{"compound": "La7Ta4VGaGe7", "space_group": "F-43m", "method": "ML-r2SCAN", "ω_p [eV]": 1.49}
{"compound": "BaCaPd8B2", "space_group": "P6/mmm", "method": "ML-r2SCAN", "ω_p [eV]": 3.58}
{"compound": "CaCoIn4", "space_group": "Cmcm", "method": "ML-r2SCAN", "ω_p [eV]": 3.75}
{"compound": "LaPd4Te2", "space_group": "P42/mnm", "method": "ML-r2SCAN", "ω_p [eV]": 2.85}
{"compound": "La2Rh5Ge4", "space_group": "Fmmm", "method": "ML-r2SCAN", "ω_p [eV]": 3.37}
{"compound": "Sc5InGa2Si3Pd4", "space_group": "Cm", "method": "ML-r2SCAN", "ω_p [eV]": 2.52}
{"compound": "SrHf4Cr6In3", "space_group": "P21/m", "method": "ML-r2SCAN", "ω_p [eV]": 1.93}
{"compound": "Ce2Ru3Cu", "space_group": "R-3m", "method": "ML-r2SCAN", "ω_p [eV]": 3.32}